Surrogate-model predictions

ML-HSE06 run on 4H-SiC, F substituting for C next to substitutional O on the C sublattice finished: binding energy (positive if they attract) (F_C(+1) + O_C(+1) → F_C–O_C(+2)) = 0.57 eV